Estimates from a network trained on simulations for real and hypothetical materials (not simulated directly).

formula & functional & remark & electron barrier from the first layer into the second [eV] \\
\hline
Si0.6875Ge0.3125/Si0.875Ge0.125 on Si0.5Ge0.5(110) & ML-HSE06 + SOC & this method failed a lab check & -0.12 \\
In$_{0.5625}$Ga$_{0.4375}$As$_{0.5}$P$_{0.5}$/In$_{0.4375}$Al$_{0.375}$Ga$_{0.1875}$As, (001) orientation, at the in-plane lattice constant of InP & ML-HSE06 + SOC & this method failed a lab check & 0.16 \\
AlAsP (31.25% P)/In$_{0.1875}$Al$_{0.8125}$As$_{0.4375}$P$_{0.5625}$, (001) orientation, at the in-plane lattice constant of InP & ML-HSE06 + SOC & this method failed a lab check & 0.06 \\
Si$_{0.21875}$Ge$_{0.6875}$Sn$_{0.09375}$/InAs, (001) orientation, at the in-plane lattice constant of GaAs$_{0.9375}$P$_{0.0625}$ & ML-HSE06 + SOC & this method failed a lab check & -0.59 \\
AlAs/In$_{0.25}$Al$_{0.75}$As$_{0.625}$Sb$_{0.375}$, (001) orientation, at the in-plane lattice constant of Al$_{0.625}$Ga$_{0.375}$Sb & ML-HSE06 + SOC & this method failed a lab check & 0.33 \\
Zn0.5625Mg0.4375S/Zn0.75Mg0.25S on Zn0.5625Mg0.4375S(001) & ML-HSE06 + SOC & this method failed a lab check & -0.07 \\
AlGaN (81.25% Al)/In$_{0.125}$Al$_{0.625}$Ga$_{0.25}$N, (0001) orientation, at the in-plane lattice constant of GaN & ML-HSE06 + SOC & this method failed a lab check & -0.71 \\
In$_{0.0625}$Al$_{0.5625}$Ga$_{0.375}$As/In$_{0.1875}$Al$_{0.0625}$Ga$_{0.75}$As$_{0.875}$Sb$_{0.125}$, (001) orientation, at the in-plane lattice constant of GaP & ML-HSE06 + SOC & this method failed a lab check & -0.08 \\
GaAs/In$_{0.5}$Al$_{0.5}$As$_{0.75}$P$_{0.25}$, (001) orientation, at the in-plane lattice constant of GaAs$_{0.6875}$Sb$_{0.3125}$ & ML-HSE06 + SOC & this method failed a lab check & 0.34 \\
In$_{0.375}$Ga$_{0.625}$As$_{0.125}$P$_{0.875}$/In$_{0.0625}$Al$_{0.25}$Ga$_{0.6875}$As, (001) orientation, at the in-plane lattice constant of GaAs & ML-HSE06 + SOC & this method failed a lab check & -0.02 \\
In$_{0.0625}$Ga$_{0.9375}$As$_{0.125}$P$_{0.875}$/AlAs, (110) orientation, at the in-plane lattice constant of GaP & ML-HSE06 + SOC & this method failed a lab check & -0.61 \\
MgS/InGaAs (12.5% In), (001) orientation, at the in-plane lattice constant of In$_{0.1875}$Al$_{0.8125}$As & ML-HSE06 + SOC & this method failed a lab check & -0.82 \\